Estimates for ideal, clean interfaces

{"formula": "LaS(100) (Fm-3m)/HgIn(10-14) (R-3m)", "xc": "ML-r2SCAN+rVV10", "work of separation (WoS) [J/m^2]": 1.33}
{"formula": "Ti5Se4(100) (I4/m)/CaCrO4(101) (I4_1/amd)", "xc": "ML-r2SCAN+rVV10", "remark": "this method failed a lab check: work of separation", "work of separation (WoS) [J/m^2]": 0.96}